ML estimates (not simulated directly):

tetragonal La$_{9}$AlZn$_{6}$Cr$_{5}$Cu$_{3}$ in P4/mmm
functional: ML-DFT-r2SCAN
daylight through a 10 nm film: 24.3 %

orthorhombic Rh$_{5}$Al in Cmmm
functional: ML-DFT-r2SCAN
daylight through a 10 nm film: 12.4 %

orthorhombic In$_{2}$Zn$_{5}$Sb in Pbam
functional: ML-DFT-r2SCAN
daylight through a 10 nm film: 11.7 %

orthorhombic Zn$_{2}$ZrNi$_{3}$Al$_{3}$ in Amm2
functional: ML-DFT-r2SCAN
daylight through a 10 nm film: 21.2 %

CrAu3 in R-3m
functional: ML-DFT-r2SCAN
daylight through a 10 nm film: 27.7 %

La3Y9Cu4Pd4 in Cmce
functional: ML-DFT-r2SCAN
daylight through a 10 nm film: 33.8 %

hexagonal Hf$_{3}$SiC$_{2}$ in P6$_{3}$/mmc
functional: ML-DFT-r2SCAN
daylight through a 10 nm film: 23.1 %

monoclinic Cu$_{2}$AlGa$_{2}$ in C2/c
functional: ML-DFT-r2SCAN
daylight through a 10 nm film: 11.8 %

monoclinic Mn$_{4}$W$_{2}$C$_{5}$ in C2/m
functional: ML-DFT-r2SCAN
daylight through a 10 nm film: 22.5 %

orthorhombic Ru$_{3}$AlGe$_{2}$ in Cmmm
functional: ML-DFT-r2SCAN
daylight through a 10 nm film: 30.8 %

Ti4MoW2C6 in Cm
functional: ML-DFT-r2SCAN
daylight through a 10 nm film: 23.9 %

cubic Ca$_{7}$La$_{2}$InN$_{3}$ in F-43m
functional: ML-DFT-r2SCAN
daylight through a 10 nm film: 52.1 %